Estimates, from a fitted model

Fe₆Te₆C is known to have a room-temperature ML-estimated θ_D of 186 kelvin.

SrNiP is known to have a room-temperature ML-estimated θ_D of 391 kelvin.